Estimates for ideal, clean interfaces

Task: estimate the ML-predicted r²SCAN+rVV10 result for Pnma ZrGe(010) on Fm-3m K2S(110) (remark: this method failed a lab check: work of separation).
Answer: work of separation 1.17 J/m^2

Task: estimate the ML-predicted r²SCAN+rVV10 result for NaBr(110) [Fm3̄m] on top of Rh₂S₃(001) [Pbcn].
Answer: work of separation 0.55 J/m^2